Estimates for ideal, clean interfaces

Crystal  Functional  Remark  Work of separation [J m⁻²]
I4/mmm SrGa₄(103)/Pnma BaCeO₃(010) stack  estimated r2SCAN+rVV10  this method failed a lab check: work of separation  1.13
I4/mcm W₂B(101)/R-3m Y₂C(0001) stack  estimated r2SCAN+rVV10  -  3.05
P6₃/mmc Ru(10-10)/Cmcm V₂B₃(010) stack  estimated r2SCAN+rVV10  -  5.67
P6₃/mmc Ti(0001)/Pm-3n V₃Ge(111) stack  estimated r2SCAN+rVV10  -  4.38
Fd-3m LuIr₂(100)/Pm-3m MgPd(111) stack  estimated r2SCAN+rVV10  -  3.22
P6/mmm YCo₅(0001)/P6/mmm ThNi₂(0001) stack  estimated r2SCAN+rVV10  -  4.06
Be(0001) on a Mo-terminated Mo₃Si(001) substrate  estimated r2SCAN+rVV10  this method has passed no lab check, and failed one on pairs that react  3.26
R-3m KLaO₂(0001)/Pnma SrZnO₂(001) stack  estimated r2SCAN+rVV10  -  0.33
Y(0001) on a NiSi(111) substrate  estimated r2SCAN+rVV10  this method has passed no lab check, and failed one on pairs that react  3.42
P-3m1 SrMg2N2(0001) on I-42m Cu2CdGeTe4(001)  estimated r2SCAN+rVV10  -  0.87
Pm-3m LaSn₃(100)/Pm-3m ScRh₃(100) stack  estimated r2SCAN+rVV10  -  3.68
Pnnm CrB4(101) on Fm-3m Rh(110)  estimated r2SCAN+rVV10  -  4.1
F-43m AlAs(110)/Pnma Sb₂S₃(100) stack  estimated r2SCAN+rVV10  -  0.45
Fm-3m Co₂MnGe(100)/I-4 ZnIn₂Se₄(001) stack  estimated r2SCAN+rVV10  this method failed a lab check: work of separation  2.06
Pnma GaO₂H(100)/R-3m Bi₂Te₂Se(0001) stack  estimated r2SCAN+rVV10  -  0.23
P6₃/m Sr₃GaN₃(0001)/F-43m ZnS(111)B stack  estimated r2SCAN+rVV10  -  1.39